ML estimates for known or invented materials

ML-r²SCAN+D3 predicts that amorphous Sb15As26Te59 (remark: a learned potential made the glass) has a predicted band gap (tail states excluded) of 0.9 eV.